Surrogate-model predictions

According to estimated r2SCAN+rVV10, a film of hexagonal SrPd5(10-10) on tetragonal SrMoO4(101) (remark: this method failed a lab check: work of separation) has a work of separation of 0.9 J/m².